{"compound": "monoclinic Ta2V4Si3C3", "space_group": "C2/c, No. 15", "method": "ML-DFT-r2SCAN", "incompressibility [GPa]": 219}